{"compound": "ReAl3Mn4ErSi9(0 0 1)", "space_group": "C2/m", "method": "ML-r²SCAN", "E_vac − EF [eV]": 4.08}